These calculated values have been blurred a little, so none is exact

monoclinic HfO2 [P21/c], F on O's site next to La on Hf's site / approximate DFT-HSE06 / association energy (neutral defects, positive if bound) 5.29 eV
wurtzite aluminum nitride, S substituting for N neighboring Zr substituting for Al / approximate DFT-HSE06 / association energy (S_N^+ + Zr_Al^- → (S_N-Zr_Al)^0, positive if bound) 0.73 eV